Estimated by a model fitted to DFT

{"formula": "polar orthorhombic HfO2", "case": "Ag on Hf's site next to Ta on Hf's site", "xc": "estimated HSE06", "binding energy of the complex formed via Ag_Hf(-2) + Ta_Hf(+1) → Ag_Hf–Ta_Hf(-1) [eV]": 0.58}
{"formula": "ZrSiO4", "sg": "I41/amd", "case": "1NN complex of the I-on-O substitution with N at an interstitial site", "xc": "surrogate HSE06", "neutral-state association energy [eV]": 3.4}
{"formula": "zinc-blende GaAs", "case": "extra Be atom between lattice sites immediately neighbouring the C_i defect", "xc": "ML-HSE06", "binding energy of the +2 complex [eV]": 0.89}
{"formula": "hafnon, HfSiO4", "case": "Fe in place of one Si atom paired with a H interstitial", "xc": "estimated HSE06", "binding energy for Fe_Si(+1) + H_i(+1) → Fe_Si–H_i(+2) [eV]": -0.24}
{"formula": "m-ZrO2", "case": "Lu at a Zr site next to a missing O atom", "xc": "ML-predicted HSE06", "association energy for Lu_Zr(-1) + v_O(-1) → Lu_Zr–v_O(-2) [eV]": -0.26}
{"formula": "CaF2", "sg": "Fm-3m", "case": "interstitial Be atom adjacent to Mg at a site normally held by Ca", "xc": "surrogate HSE06", "remark": "shallow levels aren't counted", "ε(+2/0) referenced to the valence band edge [eV]": 6.57}
{"formula": "beta-Ga2O3", "sg": "C2/m", "case": "nearest-neighbour configuration of the H_i defect and Sr at a site normally held by Ga", "xc": "ML-HSE06", "pair binding energy for a Fermi level at mid-gap [eV]": 0.74}
{"formula": "InGaZnO4", "sg": "P2/m", "case": "complex of Mn in place of one Ga atom and a V_O vacancy, an ordered alloy", "xc": "ML-estimated HSE06", "binding energy of the +3 complex [eV]": -0.62}
{"formula": "rhombohedral LaAlO3", "sg": "R-3c", "case": "complex of substitutional W on the La site and F at a site normally held by O at nearest-neighbour separation", "xc": "ML-predicted HSE06", "association energy for F_O(+1) + W_La(-1) → F_O–W_La(0) [eV]": 0.4}
{"formula": "hexagonal La2O3", "case": "P_O-H_i complex", "xc": "surrogate HSE06", "remark": "shallow levels aren't counted", "energy of the 0/-2 transition above the valence band top [eV]": 3.87}
{"formula": "zinc-blende CdTe", "sg": "F-43m", "case": "F_Te-S_Te complex", "xc": "ML-HSE06", "remark": "shallow levels aren't counted", "ε(+1/-1) − E_V [eV]": 1.46}
{"formula": "alpha-Al2O3", "sg": "R-3c", "case": "nearest-neighbor pair of a Co_i interstitial and Sn substituting for Al", "xc": "ML-estimated HSE06", "binding energy (positive if they attract) (Sn_Al(-1) + Co_i(+1) → Sn_Al–Co_i(0)) [eV]": 1.17}
{"formula": "2H-AlN", "case": "La on Al's site next to Zn on Al's site", "xc": "ML-HSE06", "binding energy (positive if they attract) (La_Al(0) + Zn_Al(-1) → La_Al–Zn_Al(-1)) [eV]": 0.09}
{"formula": "anatase TiO2", "sg": "I41/amd", "case": "carbon on the titanium site next to a manganese interstitial", "xc": "estimated HSE06", "remark": "shallow levels aren't counted", "transition level below conduction band (+3/+2) [eV]": 1.48}
{"formula": "wurtzite ZnO", "sg": "P63mc", "case": "substitutional Cu on the Zn sublattice paired with Cu replacing a Zn atom", "xc": "surrogate HSE06", "remark": "shallow levels aren't counted", "(+1/0) level measured from the valence band maximum [eV]": 0.23}
{"formula": "quartz-type GeO2", "case": "I_O-V_Ge complex", "xc": "estimated HSE06", "remark": "shallow levels aren't counted", "location of ε(-2/-3) above the valence band edge [eV]": 5.13}
{"formula": "wurtzite GaN", "case": "diffusing Sc interstitials with charge +3", "xc": "ML-estimated HSE06", "energy barrier for diffusion (excluding formation) [eV]": 1.57}
{"formula": "MgO", "sg": "Fm-3m", "case": "first-neighbour pair formed by a single B atom replacing Mg and Y at a site normally held by Mg", "xc": "ML-predicted HSE06", "complex binding energy, B_Mg(-2) + Y_Mg(0) → B_Mg–Y_Mg(-2) [eV]": 1.84}
{"formula": "rutile SnO2", "sg": "P42/mnm", "case": "nearest-neighbour pair of N at an interstitial site and the W-on-Sn substitution", "xc": "ML-HSE06", "stabilization energy of the pair in W_Sn(+2) + N_i(0) → W_Sn–N_i(+2) [eV]": 0.6}
{"formula": "BeO", "case": "interstitially diffusing Zr in the +2 charge state, wurtzite", "xc": "ML-HSE06", "energy barrier for diffusion (excluding formation) [eV]": 2.02}
{"formula": "Si2N2O", "sg": "Cmc21", "case": "F on N's site next to Li on Si's site", "xc": "estimated HSE06", "remark": "shallow levels aren't counted", "ε(-2/-3) − E_V [eV]": 4.95}
{"formula": "2H-MoS2", "case": "one N atom in place of a host S atom and Fe at an interstitial site side by side", "xc": "ML-HSE06", "fixed-charge binding energy (q = +1) [eV]": 1.56}
{"formula": "diamond", "case": "interstitial Cu paired with a single Bi atom replacing C at nearest-neighbour distance", "xc": "surrogate HSE06", "remark": "shallow levels aren't counted", "transition level for 0/-1 relative to the VBM [eV]": 4.6}
{"formula": "β-Si3N4", "case": "Ga_Si-Ti_Si pair", "xc": "estimated HSE06", "complex binding energy with E_F at the conduction band's bottom [eV]": -1.03}